Machine-learning estimates, not calculations

{"compound": "diamond cubic Si", "space_group": "Fd3̄m, cubic", "system": "Bi–Li complex (Bi_Si–Liᵢ)", "method": "ML-predicted hybrid DFT (HSE06)", "remark": "shallow levels aren't counted", "(2+/+) double donor level below the conduction band [eV]": 0.36}
{"compound": "zincblende GeSi", "space_group": "F4̄3m, cubic", "system": "Li–Y complex (Li_Ge–Y_Si), an ordered alloy", "method": "ML-predicted hybrid DFT (HSE06)", "remark": "shallow levels aren't counted", "(0/−) acceptor level below the conduction band [eV]": 0.72}
{"compound": "ceria (CeO₂)", "system": "C–vacancy complex (C_O–V_O)", "method": "ML-estimated hybrid DFT (HSE06)", "remark": "shallow levels aren't counted", "(+/0) donor level below the conduction band [eV]": 1.13}
{"compound": "anatase (O₂Ti)", "system": "Ba–Y complex (Ba_Ti–Y_Ti)", "method": "ML-estimated hybrid DFT (HSE06)", "remark": "shallow levels aren't counted", "(0/−) acceptor level below the conduction band [eV]": 2.61}
{"compound": "alpha-quartz SiO2", "space_group": "P3221", "system": "Be on Si's site next to Hf on Si's site", "method": "ML-hybrid DFT (HSE06)", "remark": "shallow levels aren't counted", "(+/0) donor level below the conduction band [eV]": 7.72}
{"compound": "HfO₄Zr", "space_group": "Pc, monoclinic", "system": "C–Cd complex (C_O–Cd_Hf), an ordered alloy", "method": "ML-hybrid DFT (HSE06)", "remark": "shallow levels aren't counted", "(0/2−) transition level below the conduction band [eV]": 1.96}
{"compound": "MgO", "space_group": "Fm3̄m, cubic", "system": "N–Nb complex (N_O–Nb_Mg)", "method": "surrogate hybrid DFT (HSE06)", "remark": "shallow levels aren't counted", "(2+/+) double donor level below the conduction band [eV]": 3.23}
{"compound": "quartz-type GeO₂", "system": "Ag–Cd complex (Ag_Ge–Cd_Ge)", "method": "surrogate hybrid DFT (HSE06)", "remark": "shallow levels aren't counted", "(+/0) donor level below the conduction band [eV]": 4.38}
{"compound": "cuprite Cu₂O", "system": "Cl–Sc complex (Cl_O–Sc_Cu)", "method": "surrogate hybrid DFT (HSE06)", "remark": "shallow levels aren't counted", "(2+/+) double donor level below the conduction band [eV]": 1.92}
{"compound": "monoclinic HfO₂", "space_group": "P2₁/c, monoclinic", "system": "I–Cu complex (I_O–Cuᵢ)", "method": "ML-hybrid DFT (HSE06)", "remark": "shallow levels aren't counted", "(0/2−) transition level below the conduction band [eV]": 0.44}
{"compound": "beta-N₄Si₃", "system": "C–Zr complex (C_N–Zr_Si)", "method": "ML-hybrid DFT (HSE06)", "remark": "shallow levels aren't counted", "(−/2−) double acceptor level below the conduction band [eV]": 0.54}